Estimated by a model fitted to DFT

P_i migration in monoclinic HfO2 (P2_1/c) (3+ charge state) was studied in ML-DFT-HSE06, where its migration barrier equals 2.57 eV. Vacancy-mediated Cr diffusion on the Si sublattice in 4H-SiC (P6_3mc) (2- charge state) was studied in surrogate DFT-r2SCAN, where its migration barrier equals 3.77 eV.